Estimated by a model fitted to DFT

Compound & Symmetry & System & Theory & Result \\
\hline
wurtzite GaN & P63mc & nearest-neighbor pair of substitutional Mn on the Ga sublattice and Ba at a Ga site & estimated HSE06 & binding energy of the neutral pair 1 eV \\
monoclinic ZrO2 & - & complex of the Ga_Zr substitutional defect and a single Be interstitial at nearest-neighbour separation & ML-estimated HSE06 & fixed-charge binding energy for Ga_Zr(0) + Be_i(+2) → Ga_Zr–Be_i(+2) 0.65 eV \\
4H-SiC & P63mc & complex of an Al_C substitution and Be substituting for Si & ML-HSE06 & binding energy when E_F lies at mid-gap 1.52 eV \\
HfO2 & Pca21 & one C atom in place of a host O atom with the Lu-on-Hf substitution as its nearest neighbour & surrogate HSE06 & association energy for C_O(+3) + Lu_Hf(-1) → C_O–Lu_Hf(+2) 0.73 eV \\
silicon & - & Pd on Si's site next to Se on Si's site & ML-predicted HSE06 & neutral complex dissociation energy 1.53 eV \\
wurtzite AlN & - & zinc at an aluminum site next to an extra, interstitial carbon atom & ML-predicted HSE06 & binding energy (attraction positive) for Zn_Al(-1) + C_i(+2) → Zn_Al–C_i(+1) 1.93 eV \\